ScTaNbO2N3(221) surface (space group Cmc21, #36)
functional: ML-r2SCAN
surface energy per unit area: 1.28 J/m^2

AgBS2 (space group P1), (010) surface, from the bulk band edges
functional: ML-r²SCAN+rVV10
IP: 5.80 eV

CaCoOSe (space group P63mc, #186), migration of the cobalt vacancy, ion charge: 2, path: the easiest
functional: ML-r²SCAN on a learned potential's paths
migration barrier Em: 1.05 eV

BaSn2Te3 (space group P-3m1), (10-12) surface
functional: ML-r²SCAN+rVV10
IP: 4.17 eV